# ML estimates for possibly hypothetical materials (not calculations)

Calculations on rhombohedral RuAg2OsCd4 in R-3m with ML-r²SCAN yield a resistivity times mean free path along worst axis of 24 ×10⁻¹⁶ Ω m².